Estimated by a model fitted to DFT

| crystal | symmetry | system | method | remark | result |
|---|---|---|---|---|---|
| zinc-blende ZnSe | - | interstitial F next to interstitial F | ML-HSE06 | shallow levels aren't counted | 0/-2 thermodynamic level below the CBM 1.52 eV |
| MgO | Fm-3m | nearest-neighbour pair of K occupying one Mg site and a single Mg vacancy | ML-HSE06 | shallow levels aren't counted | -2/-3 level below the conduction band minimum 4.41 eV |
| monoclinic ZrO2 | P21/c | In on Zr's site next to Ta on Zr's site | ML-estimated HSE06 | shallow levels aren't counted | transition level below conduction band (+1/0) 4.81 eV |
| cubic ZnTe | - | C-on-Te substitution and a single Si atom replacing Te side by side | surrogate HSE06 | shallow levels aren't counted | depth of the -2/-4 level below the CBM 0.93 eV |
| monoclinic HfO2 | P21/c | P occupying one Hf site in the first coordination shell of a single As atom replacing Hf | surrogate HSE06 | shallow levels aren't counted | transition level below conduction band (-2/-4) 0.77 eV |
| wurtzite BeO | - | interstitial chlorine next to a cobalt interstitial | ML-estimated HSE06 | shallow levels aren't counted | E_C − ε(+2/+1) 5.56 eV |
| wurtzite AlN | - | one As atom in place of a host Al atom directly beside the Ga-on-Al substitution | ML-predicted HSE06 | shallow levels aren't counted | +2/0 level below the conduction band minimum 2.46 eV |
| rutile SnO2 | - | 1NN complex of one Mn atom in an interstitial position with a single Sn vacancy | surrogate HSE06 | shallow levels aren't counted | energy of the +1/-1 transition below the conduction band bottom 0.92 eV |